These calculated values have been blurred a little, so none is exact

- diamond cubic Si, Au_Si-Sn_Si pair: approximate HSE06 (remark: at or just beyond a band edge in HSE06) location of ε(+2/+1) above the valence band edge 0.07 eV
- alpha-Al2O3 (space group R-3c), substitutional F on the O sublattice next to N on the O site: approximate HSE06 +2/+1 level, VBM-referenced 0.63 eV